Calculated results with some random noise added

crystal	symmetry	system	functional	remark	result
HfO2	Pca21	Si on Hf's site next to interstitial H	approximate HSE06 hybrid DFT	-	binding energy (positive if they attract) (Si_Hf(0) + H_i(-1) → Si_Hf–H_i(-1)) 1.57 eV
GaN	-	fluorine–lithium defect pair (Fᵢ–Li(Ga))	approximate HSE06 hybrid DFT	Li_Ga–F_i can rearrange into a lower defect; F_i can rearrange into a lower defect	binding energy (positive if they attract) (Li_Ga(-1) + F_i(-1) → Li_Ga–F_i(-2)) 0.32 eV